Task: estimate the ML-r2SCAN+rVV10 and r2SCAN result for Ba4Te3Se (space group Pmm2).
Answer: highest longitudinal piezoelectric constant e 0.1 C/m²

Task: estimate the ML-r2SCAN+U and HSE06 result for Fe4SrZnO8 (space group R3m).
Answer: highest longitudinal piezoelectric constant e 0.3 C/m²

Q: What does ML-DFT-r2SCAN give for Ba4Al6O12Se (space group I-43m)?
A: The highest longitudinal piezoelectric constant e is 0.4 C/m².

Task: estimate the ML-DFT-r2SCAN result for AcSe2 (space group Cc).
Answer: highest longitudinal piezoelectric constant e 0.6 C/m²

Task: estimate the ML-r2SCAN+U and HSE06 result for Al8Fe3MgO16 (space group P-4m2).
Answer: highest longitudinal piezoelectric constant e 0.1 C/m²

Q: What does ML-DFT-r2SCAN give for WMg2O5 (space group C2)?
A: The highest longitudinal piezoelectric constant e is 1.1 C/m².

Task: estimate the ML-DFT-r2SCAN result for TmHO (space group F-43m).
Answer: highest longitudinal piezoelectric constant e 0.2 C/m²

Task: estimate the ML-DFT-r2SCAN result for Zn5(BO3)3F (space group Cm).
Answer: highest longitudinal piezoelectric constant e 0.7 C/m²

Task: estimate the ML-r2SCAN+rVV10 and r2SCAN result for ScGeAsSe (space group P3m1).
Answer: highest longitudinal piezoelectric constant e 0.5 C/m²

Task: estimate the ML-DFT-r2SCAN result for BaCa2Ga6Se12 (space group P-6).
Answer: highest longitudinal piezoelectric constant e 0.1 C/m²

Q: What does ML-DFT-r2SCAN give for AlScN2 (space group P6_3mc)?
A: The highest longitudinal piezoelectric constant e is 2.5 C/m².

Task: estimate the ML-DFT-r2SCAN result for Fe2CS3 (space group I-42d).
Answer: highest longitudinal piezoelectric constant e 0.1 C/m²

Q: What does ML-r2SCAN+rVV10 and r2SCAN give for SmCsGeS4 (space group P2_12_12_1)?
A: The highest longitudinal piezoelectric constant e is 0.0 C/m².

Task: estimate the ML-DFT-r2SCAN result for YSeF (space group P-6m2).
Answer: highest longitudinal piezoelectric constant e 0.7 C/m²

Task: estimate the ML-DFT-r2SCAN result for Gd(HCO2)3 (space group R3m).
Answer: highest longitudinal piezoelectric constant e 0.4 C/m²

Task: estimate the ML-r2SCAN+U and HSE06 result for VTa4O12 (space group P1).
Answer: highest longitudinal piezoelectric constant e 2.7 C/m²